Output of a DFT surrogate for known or invented materials:

Calculations on Hf6Pd7Al16 (Fm-3m) with ML-r2SCAN yield a plasma frequency of 2.6 eV. Calculations on a cubic ZrO₂(111)/hexagonal CdSe(10-10) stack with ML-r²SCAN+rVV10 with HSE06 band edges yield a valence offset (film less substrate) of -2.1 eV. With ML-PBEsol, we obtain for Th₃CuMg₃Si₂ (P-62m) a resistivity at 300 K of 75 μΩ cm. Calculations on Sc at the Hf position in KHfS₂F (P2₁/m) with ML-HSE06 (remark: further charges may be stable) yield a transition level above valence band (+1/0) of 0.5 eV. With ML-r2SCAN, we obtain for the (101) surface of InAlP2 (I-42d) (from the bulk band edges) an ionization potential of 5.3 eV. Calculations on Rb₂Na₃Tl₄CrO₇ (P2₁/c) with ML-r2SCAN yield a hole mass of 6 m_e. With an ML model of the study of a defect (r²SCAN, against HSE06's band edges), we obtain for Ni in an interstitial position in YGG (Y₃Ga₅O₁₂) (remark: further charges may be stable) a defect's formation energy in mid-gap, under the growth that favours it of 2.6 eV. Calculations on a neutral N vacancy in Nb3Zr2N4 (P-3m1) (N-rich) with ML-r2SCAN yield a defect formation energy of 2.8 eV. Calculations on the (001) surface of MnAl14 (P42/mnm) with ML-r2SCAN yield a work function of 4.2 eV. Calculations on NiAu₂ScO₆ (C2/c) with ML-r²SCAN+U yield a hole mass of 3 m_e. With ML-r²SCAN with HSE06 band edges, we obtain for a vacancy on the O sublattice in Li₄Ta₃NbO₁₂ (R3) (Δμ at the growth limit of lowest defect ΔHf) (remark: further charges may be stable) a formation energy with Fermi level in mid gap of -0.4 eV. With an ML model of a learned potential, we obtain for non-crystalline (Y₂O₃)₀.₄₁₈(TiO₂)₀.₃₈₃(SiO₂)₀.₁₉₉ a density of 4.6 g/cm³. With ML-r²SCAN+rVV10, we obtain for Li₂Ag₄Hg₃Cl₁₂ (Fmm2) a static permittivity of 11. With ML-r2SCAN, we obtain for non-crystalline Ta₆₄Fe₂₂N₁₄ (at.%) (remark: a learned potential made the glass) a formation energy of -0.1 eV/atom. With ML-r2SCAN, we obtain for KLiTiTe₃ (C2/c) a predicted band gap of 0.5 eV. Calculations on FrRbH2F4 (P1) with ML-r²SCAN+rVV10 yield a mean electron mass of 0.5 electron masses. Calculations on Te9Mo3PbW (P3m1) with ML-r2SCAN yield an electronic permittivity of 16. Calculations on a SiO₂(001) [P4₁2₁2]/ThO₂(111) stack with ML-r²SCAN+rVV10 with HSE06 band edges yield a valence offset (film less substrate) of -1.1 eV. Calculations on non-crystalline Zn₄₉Sn₂₆Se₂₅ (at.%) with ML-r2SCAN (remark: a learned potential made the glass) yield a static dielectric constant of 22. With ML-r²SCAN+U, we obtain for SrNi₂P₂S₈ (R-3) a hole mass of 2.9 m_e. With an ML model of a dielectric-dependent hybrid + SOC, we obtain for β-AlIn0.25Ga0.75O3/β-Al0.75In0.5Ga0.75O3 on β-In0.25Ga1.75O3(010) (remark: this method failed a lab check) an electron barrier from the first layer into the second of -0.6 eV. With ML-r2SCAN, we obtain for non-crystalline Si₀.₅₃Al₀.₄₇O₀.₆₂₃N₀.₇₆₁ (remark: a learned potential made the glass) a static dielectric constant of 8. With ML-r²SCAN+rVV10, we obtain for a film of TaRu(101) on YB₁₂(100) (remark: this method failed a lab check) a work of separation of 4.6 J/m². Calculations on non-crystalline Si₀.₈₃Ti₀.₁₃Sc₀.₀₄O₁.₃₄₄N₀.₄₂₄ with ML-r2SCAN (remark: a learned potential made the glass) yield a formation energy of -2.4 eV/atom.